Surrogate-model predictions for real and hypothetical materials.

Crystal, Space group, System, Method, Remark, Result
Rh₂Ru₆IrNb₃C₃, P23, -, ML-r2SCAN, -, mean-field critical temperature 42 K
Bi₆LuSm₁₇O₃₆, P1, -, ML-r2SCANh, 4f levels left out, estimated band gap with SOC 3.5 eV
In₂Ge₂S₇, C2/m, "vacancy on the In sublattice (V_In), growth conditions giving the lowest defect formation energy", ML-r2SCAN with HSE06 band edges, further charges may be stable, formation energy at the VBM for charge state 0 2.3 eV
Bi₅Cr₂Mg₃Ra₅H₅, Imm2, -, ML-r2SCAN and r2SCAN+rVV10, -, sub-gap reflectivity R 0.27